Surrogate-model predictions

compound, functional, remark, ideal work of separation (W_sep) [J m-2]
tetragonal Ir3Si(101) deposited on orthorhombic GdAlO3(110), estimated r²SCAN+rVV10, this method failed a lab check: work of separation, 1.7
ζ-Fe2N-type W2C(101) deposited on tetragonal Ba2PbO4(112), estimated r²SCAN+rVV10, this method failed a lab check: work of separation, 3.6